formula  symmetry  theory  result
BaVF<sub>5</sub>  C2/c  ML-r²SCAN+U  v<sub>l</sub> 4.71 km/s
tetragonal Zn2Au2Tb  I4/mmm  ML-r2SCAN  ρ<sub>0</sub> × λ 10.3 ×10⁻¹⁶ Ω m²
La<sub>4</sub>ZnSiSb<sub>2</sub>Ir  Pnma  ML-r²SCAN+rVV10  largest local spin moment inside an integration sphere 0.13 μB
Pt<sub>7</sub>InB<sub>2</sub>  C222  ML-r2SCAN  ΔE<sub>f</sub> with SOC -0.30 eV per atom